crystalline MoZrC2 on amorphous ZrO2 by ML-r²SCAN (remark: a learned potential made the glass) => unrelaxed work of adhesion 2.0 J/m²